the tugarinovite-structured MoO2(100)–Rh(111) interface was studied in ML-r²SCAN+rVV10 (remark: this method failed a lab check), where its work of separation equals 2.02 J/m². a-Hf0.31Ga0.24As0.45 was studied in ML-r²SCAN+rVV10 (remark: a learned potential made the glass), where its formation energy equals -0.59 eV/atom. Zr vacancy in NiZrTe2 [P3m1] (in the growth that favours it most) was studied in ML-r²SCAN+rVV10 with HSE06 band edges (remark: further charges may be stable), where its formation energy with Fermi level in mid gap equals 1.39 eV. The (0 1 0) surface plane of ordered Sc0.5Ga0.5N [Pmn2_1, No. 31] was studied in ML-DFT-r2SCAN, where its ionization potential equals 4.55 eV.